Values estimated by a neural network for real and hypothetical materials.

formula, space group, theory, predicted energy gap [eV]
Mg2TaMn4S2O14, P21/c, ML-hybrid DFT (HSE06), 4.46
BiH5, P21/m, ML-hybrid DFT (HSE06), 2.79